Estimated by a model fitted to DFT

Pm-3m TiIr3(110) on Fm-3m ZrN(100) by ML-estimated r2SCAN+rVV10 → work of separation 3.4 J/m²
P4/mmm PdHg(101) on I4/mmm Pt2Si(100) by ML-estimated r2SCAN+rVV10 → work of separation 2.4 J/m²
Cu3TaS4(110) with a Mo2GaC(10-10) overlayer by ML-estimated r2SCAN+rVV10 (remark: this method failed a lab check: work of separation) → work of separation 1 J/m²
ZrOS(110) with a ThNiSn(110) overlayer by ML-estimated r2SCAN+rVV10 → work of separation 1.4 J/m²
RuTe2(111) with an AlTi4N3(0001) overlayer by ML-estimated r2SCAN+rVV10 (remark: this method failed a lab check: work of separation) → work of separation 3.2 J/m²
C2/m Pt3Si(11-1) on I41/amd Sn(110) by ML-estimated r2SCAN+rVV10 → work of separation 2.4 J/m²
Ba2BiSbO6(0001) with an Ag3Sn(100) overlayer by ML-estimated r2SCAN+rVV10 (remark: this method failed a lab check: work of separation) → work of separation 0.8 J/m²
Pm-3n V3Ge(110) on Pm-3m LuMg(111) by ML-estimated r2SCAN+rVV10 → work of separation 3.3 J/m²
tetragonal YSi2(103) with a Bi4Se3(0001) overlayer by ML-estimated r2SCAN+rVV10 → work of separation 0.5 J/m²
Cu6Sn5(100) with a TaAs(001) overlayer by ML-estimated r2SCAN+rVV10 → work of separation 3.2 J/m²
Os(0001)/molybdite-structured MoO3(100) by ML-estimated r2SCAN+rVV10 (remark: this method failed a lab check: a work of adhesion's change between two substrates) → work of separation 1.2 J/m²
CuInS2(101) with a fcc Co(100) overlayer by ML-estimated r2SCAN+rVV10 (remark: this method failed a lab check: work of separation) → work of separation 2.3 J/m²
Sr(001)/delafossite-structured PdCoO2(01−11) by ML-estimated r2SCAN+rVV10 (remark: this method has passed no lab check, and failed one on pairs that react) → work of separation 2.8 J/m²
Ta2AlC(0001) with an YPt3(110) overlayer by ML-estimated r2SCAN+rVV10 → work of separation 5.5 J/m²
Hf3Ge2(110) with an YGe3(010) overlayer by ML-estimated r2SCAN+rVV10 → work of separation 3 J/m²
Cmcm YGe3(010) on I-42d CuInSe2(110) by ML-estimated r2SCAN+rVV10 (remark: this method failed a lab check: work of separation) → work of separation 1.7 J/m²